# ML estimates for materials that may not exist

With ML-r²SCAN+U+rVV10, we obtain for MnPuCl6 (C2/m) an E(next same-spin CB) − E(lowest CB) of 0.17 eV. With ML-r²SCAN+rVV10, we obtain for Br6F4MnRb4Tc (I4/mmm, tetragonal) a SOC-corrected formation energy of -2.03 eV atom⁻¹.